{"compound": "Sc3NiC (scandium nickel carbide)", "space_group": "I4/mcm", "method": "ML-r2SCAN", "resistivity times mean free path along worst axis [×10⁻¹⁶ Ω m²]": 24.7}
{"compound": "Sr2RhPd", "space_group": "R3m", "method": "ML-r²SCAN+rVV10", "resistivity times mean free path along worst axis [×10⁻¹⁶ Ω m²]": 41.3}
{"compound": "Ni2CoGa intermetallic", "space_group": "P4mm", "method": "ML-r2SCAN", "resistivity times mean free path along worst axis [×10⁻¹⁶ Ω m²]": 10.9}
{"compound": "Sb2SnGeP4", "space_group": "Fmm2", "method": "ML-r2SCAN", "resistivity times mean free path along worst axis [×10⁻¹⁶ Ω m²]": 126}
{"compound": "CaSi2Al5", "space_group": "Immm", "method": "ML-r2SCAN", "resistivity times mean free path along worst axis [×10⁻¹⁶ Ω m²]": 19.3}
{"compound": "Ca2TaRuP2 (calcium tantalum ruthenium phosphide)", "space_group": "Ibam", "method": "ML-r2SCAN", "resistivity times mean free path along worst axis [×10⁻¹⁶ Ω m²]": 83}
{"compound": "Mg5Ti6Ag3Ir6Au3", "space_group": "Pmmn", "method": "ML-r2SCAN", "resistivity times mean free path along worst axis [×10⁻¹⁶ Ω m²]": 45.2}
{"compound": "DyIrLu intermetallic", "space_group": "P-62m", "method": "ML-r2SCAN", "resistivity times mean free path along worst axis [×10⁻¹⁶ Ω m²]": 26.4}